# Predictions of a model fitted to DFT for materials that may not exist

[ML-r2SCAN+U] barium manganese tin oxide (Ba₄MnSn₃O₁₂) (P4/nmm) (remark: without LO-TO splitting): highest zone-center phonon = 750 cm⁻¹
[ML-DFT (r2SCAN)] aluminium trifluoride (AlF₃) (Im3̄): electronic permittivity = 1.9
[ML-r2SCAN+rVV10] Ga₃SiCN₃ (Pmn2₁): hole mass = 1.0 m_e
[ML-DFT (r2SCAN)] PrBa2Ge2 (I4/mmm), (001) surface: surface energy = 0.5 J/m²